Calculated results with some random noise added

zircon-type ZrSiO4, vacancy-mediated S diffusion on the O sublattice, q = 0
functional: approximate hybrid DFT (HSE06)
remark: At the highest saddle the closed shell isn't the lowest electronic state
E_mig for 3D diffusion: 4.02 eV